Estimated by a model fitted to DFT

estimated r²SCAN+rVV10 predicts that F-43m ZnS (110)/Immm CsO (011) has an ideal work of separation of 0.26 J m-2.